Estimates, from a fitted model

For each compound: ML-estimated melting temperature [kelvin]; ML-estimated volume per atom [Å³ per atom]; ML-estimated bulk modulus K [GPa]; ML-estimated Youngs modulus [gigapascals]; ML-estimated thermal conductivity [W/(m K)]
CaLi₂F₄: 1060, 11.1, 62, 82, 3.83
Mg2Fe3 (P63/mmc): 1228, 15.1, 85, 113, 15.2
Ho26In9Rh8: 1322, 25, 68, 83, 4.18
Ca₂BiSI₄Br: 925, 36, 19.5, 25.0, 0.434
RbLiI2: 748, 38, 13.3, 16.7, 0.75
RbHg3Bi2As6: 747, 28, 34.2, 40.7, 2.17
Rh₃Ba₂Se₂: 1507, 24, 69, 80, 6.2
Na₂Ge₂O₅: 1196, 13.8, 56, 77, 3.76
OsBr₄ (Cmmm): 508, 29, 13.2, 20.2, 1.50
Si₄W₃: 2266, 13.7, 237, 416, 34.2
TiTeO3 (P21/c): 1301, 14.0, 65, 102, 2.18
Na₅Hf₂Cu₆S₁₀: 1215, 18.6, 50, 65, 0.98
HoFe6Si6 (I4/mmm): 1659, 12.6, 180, 288, 6.4
Pt₁₇Se₁₅: 1347, 19.2, 124, 107, 20.7
Eu₂Co₁₇: 1552, 13.2, 134, 165, 22.4
ordered AlI₃.₅Cl₀.₅: 450, 42, 8.7, 10.9, 0.62
Ga₂Al₃.₉₂Nd₀.₀₈O₉: 1938, 9.4, 212, 299, 7.7
Lu₆Hf₄O₁₇: 2728, 12.8, 167, 232, 3.24
Zn₆Cd₂NiSe₉: 1326, 23, 58, 60, 2.04
HfCu3: 1384, 14.1, 135, 131, 37.4
MnCdGe: 979, 18.1, 63, 97, 5.3
Rb2SBr6: 800, 32, 15.7, 19.7, 0.65
LaRh₅: 1994, 17.4, 165, 189, 22.9
AlSe (P-6m2): 1377, 24, 29.2, 45.2, 15.3